Surrogate-model predictions

1. RuAl (100) (Pm-3m)/HoTl (110) (Pm-3m): ML-estimated r2SCAN+rVV10 interfacial work of separation 4.07 J m⁻²
2. P4/mbm Hf3Ge2(100) on Fm-3m KH(110): ML-estimated r2SCAN+rVV10 (remark: this method failed a lab check: work of separation) interfacial work of separation 1.02 J m⁻²
3. P63/mmc Na3As(0001) on P-3m1 ZrS2(0001): ML-estimated r2SCAN+rVV10 interfacial work of separation 0.66 J m⁻²
4. Mo2GaC (10-12) (P63/mmc)/Hf2Si (211) (I4/mcm): ML-estimated r2SCAN+rVV10 interfacial work of separation 3.71 J m⁻²
5. P63/mmc Nb2AlC(0001) on P-6m2 LiPd(0001): ML-estimated r2SCAN+rVV10 interfacial work of separation 4.35 J m⁻²
6. Sb2Te (0001) (P-3m1)/TaB2 (10-11) (P6/mmm): ML-estimated r2SCAN+rVV10 interfacial work of separation 0.87 J m⁻²
7. Nb3Al2C (110) (P4132)/Ac (111) (Fm-3m): ML-estimated r2SCAN+rVV10 interfacial work of separation 2.39 J m⁻²
8. Pm-3m LaCd(111) on Pm-3m ZrIr3(110): ML-estimated r2SCAN+rVV10 interfacial work of separation 3.96 J m⁻²
9. Ir(111) on La2SiO5(100) (X1 oxyorthosilicate structure): ML-estimated r2SCAN+rVV10 (remark: this method failed a lab check: a work of adhesion's change between two substrates) interfacial work of separation 1.09 J m⁻²
10. TaAs (001) (I41md)/TbAsO4 (110) (I41/amd): ML-estimated r2SCAN+rVV10 (remark: this method failed a lab check: work of separation) interfacial work of separation 1.95 J m⁻²
11. CaCrO4 (110) (I41/amd)/ZnGeN2 (100) (Pna21): ML-estimated r2SCAN+rVV10 interfacial work of separation 0.92 J m⁻²
12. Pnma CaTiO3(100) on Fd-3m Lu2Sn2O7(110): ML-estimated r2SCAN+rVV10 interfacial work of separation 1.04 J m⁻²
13. Cd (0001) (P63/mmc)/Th3N4 (0001) (R-3m): ML-estimated r2SCAN+rVV10 (remark: this method failed a lab check: work of separation) interfacial work of separation 0.74 J m⁻²
14. Ta2GaC (0001) (P63/mmc)/In6WO12 (11-20) (R-3): ML-estimated r2SCAN+rVV10 (remark: this method failed a lab check: work of separation) interfacial work of separation 3.21 J m⁻²
15. HoRh (110) (Pm-3m)/Dy (0001) (P63/mmc): ML-estimated r2SCAN+rVV10 interfacial work of separation 2.44 J m⁻²
16. Ca (111) on top of Mo2B (101) (CuAl2 structure): ML-estimated r2SCAN+rVV10 (remark: this method has passed no lab check, and failed one on pairs that react) interfacial work of separation 2.48 J m⁻²
17. I4/mcm TiSb2(110) on I4/mcm Ni2B(211): ML-estimated r2SCAN+rVV10 interfacial work of separation 2.8 J m⁻²
18. Ir (001) on top of Ta2C (01−12) (anti-CdI2 structure): ML-estimated r2SCAN+rVV10 (remark: this method has passed no lab check, and failed one on pairs that react) interfacial work of separation 5.51 J m⁻²
19. P63/mmc V2GaC(0001) on P-421c Pd4S(001): ML-estimated r2SCAN+rVV10 interfacial work of separation 4.95 J m⁻²
20. HfMo2 (110) (Fd-3m)/CoPt (100) (P4/mmm): ML-estimated r2SCAN+rVV10 interfacial work of separation 5.45 J m⁻²
21. Fm-3m ThN(111) on I-42d AgAlTe2(101): ML-estimated r2SCAN+rVV10 (remark: this method failed a lab check: work of separation) interfacial work of separation 1.88 J m⁻²
22. YCrO3 (100) (Pnma)/LaAlO3 (10-14) (R-3c): ML-estimated r2SCAN+rVV10 interfacial work of separation 3.44 J m⁻²
23. P63/mmc Ti(10-10) on 6H SiC(10-10): ML-estimated r2SCAN+rVV10 (remark: this method failed a lab check: work of separation) interfacial work of separation 4.75 J m⁻²
24. ZrNi3 (10-10) (P63/mmc)/Rb2P3 (111) (Fmmm): ML-estimated r2SCAN+rVV10 (remark: this method failed a lab check: work of separation) interfacial work of separation 2.02 J m⁻²